CaIrZn4 (space group Pmmm) by ML-DFT-r2SCAN → elastic stiffness constant C12 66 GPa
Zr₅N₆ (space group Cmcm) by ML-DFT-r2SCAN → elastic stiffness constant C12 138 GPa
ScAg₃Al₂ (space group P6₃/mmc) by ML-DFT-r2SCAN → elastic stiffness constant C12 81 GPa
Ba₂In₇Ge (space group Fmmm) by ML-DFT-r2SCAN → elastic stiffness constant C12 31 GPa
BaIr₅GeP₂ (space group P4/mmm) by ML-DFT-r2SCAN → elastic stiffness constant C12 133 GPa
MgGa₄O₇ (space group C2/c) by ML-DFT-r2SCAN → elastic stiffness constant C12 95 GPa
Sr8Mg2Ag (space group C2/m) by ML-DFT-r2SCAN → elastic stiffness constant C12 12 GPa
Si₂SnS₆ (space group C2/m) by ML-r²SCAN+rVV10 → elastic stiffness constant C12 14 GPa
InGa₂Co₂Ge₁₂Ru₄ (space group R-3c) by ML-r²SCAN+U → elastic stiffness constant C12 86 GPa
TlMnO₂ (space group P4₁) by ML-DFT-r2SCAN → elastic stiffness constant C12 29 GPa
C4H4CuIN2O (space group P-1) by ML-r²SCAN+rVV10 → elastic stiffness constant C12 11 GPa
CrMo (space group C2/m) by ML-DFT-r2SCAN → elastic stiffness constant C12 100 GPa